Formula; Method; Remark; Energy of formation [eV per atom]
amorphous Mg0.76Si0.16Ti0.08O0.673N0.378; ML-r2SCAN; a learned potential made the glass; -2.16
amorphous (SiO2)0.558(La2O3)0.231(Y2O3)0.129(TiO2)0.082; ML-r2SCAN; a learned potential made the glass; -3.42
amorphous (SiO2)0.98(Sc2O3)0.02; ML-r2SCAN; a learned potential made the glass; -2.94
amorphous Ta31Si28Al27Ti14 oxide; ML-r2SCAN; a learned potential made the glass; -2.98
amorphous As48Ge10Se42; ML-r2SCAN+D3; a learned potential made the glass; -0.01
amorphous As51Ge19Se30; ML-r2SCAN+D3; a learned potential made the glass; 0.00
amorphous Si73Mg27 oxynitride with 32% N; ML-r2SCAN; a learned potential made the glass; -2.25
amorphous La0.53Si0.36Mg0.11O0.971N0.436; ML-r2SCAN; a learned potential made the glass; -2.72
amorphous Si34Se66; ML-r2SCAN+D3; a learned potential made the glass; -0.39
amorphous As85Al15 oxide; ML-r2SCAN; a learned potential made the glass; -2.00
amorphous Sb13Te51S36 (at.%); ML-r2SCAN+D3; a learned potential made the glass; 0.02
amorphous As33Ga11Te46Se10; ML-r2SCAN+D3; a learned potential made the glass; -0.02
amorphous Mg68Ta22Y10 oxide; ML-r2SCAN; a learned potential made the glass; -2.96
amorphous (SiO2)0.701(Sc2O3)0.149(MgO)0.149; ML-r2SCAN; a learned potential made the glass; -3.10
amorphous (SiO2)0.896(Y2O3)0.042(MgO)0.062; ML-r2SCAN; a learned potential made the glass; -2.98
amorphous Ga3Ge3Se74S20 (at.%); ML-r2SCAN+D3; a learned potential made the glass; 0.03